Estimated by a model fitted to DFT

At the surrogate r²SCAN+rVV10 level, Fm-3m LaH2(111) on P6/mmm NbAu2(10-10) shows a work per unit area to separate the interface into two free surfaces of 2.33 J m-2.
At the surrogate r²SCAN+rVV10 level, aluminum(111) on a zinc hexafluorostannate (11-20) substrate (remark: this method failed a lab check: work of separation) shows a work per unit area to separate the interface into two free surfaces of 1.04 J m-2.
According to surrogate r²SCAN+rVV10, I41/amd Mo2N(100) on P-6m2 TaN(10-10) has a work per unit area to separate the interface into two free surfaces of 3.94 J m-2.
At the surrogate r²SCAN+rVV10 level, F-43m BP(100) on P63/mmc SrAgP(0001) shows a work per unit area to separate the interface into two free surfaces of 1.33 J m-2.
According to surrogate r²SCAN+rVV10, Nb₃B₂(100) on a vanadium nitride (100) substrate has a work per unit area to separate the interface into two free surfaces of 3.31 J m-2.
At the surrogate r²SCAN+rVV10 level, CoPt(101) on a tin monoxide (001) substrate (remark: this method failed a lab check: work of separation) shows a work per unit area to separate the interface into two free surfaces of 1.77 J m-2.
At the surrogate r²SCAN+rVV10 level, SmRh(111) on a sodium(111) substrate shows a work per unit area to separate the interface into two free surfaces of 1.37 J m-2.
According to surrogate r²SCAN+rVV10, Pmmn RuB2(100) on P-3m1 Co2AlSi2(01-11) has a work per unit area to separate the interface into two free surfaces of 3.4 J m-2.
According to surrogate r²SCAN+rVV10, P-6m2 InSe(0001) on P-3m1 MgAl2C2(0001) has a work per unit area to separate the interface into two free surfaces of 0.38 J m-2.
According to surrogate r²SCAN+rVV10, tantalum diboride (10-12) on an yttrium phosphide (100) substrate has a work per unit area to separate the interface into two free surfaces of 2.01 J m-2.
According to surrogate r²SCAN+rVV10, a niobium(110)/cadmium fluoride (111) stack (remark: this method failed a lab check: a work of adhesion's change between two substrates) has a reversible work per unit area to separate the interface into two free surfaces of 1.98 J m-2.
At the surrogate r²SCAN+rVV10 level, titanium hydride (101) on a cadmium diphosphide (100) substrate (remark: this method failed a lab check: work of separation) shows a work per unit area to separate the interface into two free surfaces of 0.93 J m-2.
According to surrogate r²SCAN+rVV10, TiW(100) [bcc (100)] on an yttrium oxyfluoride (0001) substrate (remark: this method failed a lab check: work of separation) has a work per unit area to separate the interface into two free surfaces of 1.05 J m-2.
According to surrogate r²SCAN+rVV10, Pm-3n Nb3Pt(111) on P63/mmc Sr(10-10) has a work per unit area to separate the interface into two free surfaces of 2.31 J m-2.
At the surrogate r²SCAN+rVV10 level, a titanium aluminide (101)/tungsten disilicide (001) stack (remark: this method has passed no lab check, and failed one on pairs that react) shows a reversible work per unit area to separate the interface into two free surfaces of 3.61 J m-2.
At the surrogate r²SCAN+rVV10 level, ruthenium dioxide (110) on a ZrRu(110) substrate shows a work per unit area to separate the interface into two free surfaces of 4.41 J m-2.
According to surrogate r²SCAN+rVV10, I4/mmm Gd2BiO2(101) on Cmcm ZrSi2(001) has a work per unit area to separate the interface into two free surfaces of 1.34 J m-2.
According to surrogate r²SCAN+rVV10, β-W(111) on a beryllium(0001) substrate has a work per unit area to separate the interface into two free surfaces of 4.66 J m-2.
According to surrogate r²SCAN+rVV10, niobium(111) on a RbDyS₂(10-14) substrate (remark: this method failed a lab check: work of separation) has a work per unit area to separate the interface into two free surfaces of 1.76 J m-2.
According to surrogate r²SCAN+rVV10, molybdenum(100) on a MgAu(110) substrate has a work per unit area to separate the interface into two free surfaces of 2.83 J m-2.
According to surrogate r²SCAN+rVV10, dititanium oxide (0001) on a hafnium monosilicide (210) substrate has a work per unit area to separate the interface into two free surfaces of 3.67 J m-2.
At the surrogate r²SCAN+rVV10 level, P6/mmm AlB2(10-11) on Fd-3m C(110) (remark: this method failed a lab check: work of separation) shows a work per unit area to separate the interface into two free surfaces of 4.04 J m-2.
According to surrogate r²SCAN+rVV10, indium(101) on a LaPd₃(111) substrate has a work per unit area to separate the interface into two free surfaces of 2.11 J m-2.
At the surrogate r²SCAN+rVV10 level, Zr₂InN(0001) on a lead sulfide (100) substrate (remark: this method failed a lab check: work of separation) shows a work per unit area to separate the interface into two free surfaces of 3.23 J m-2.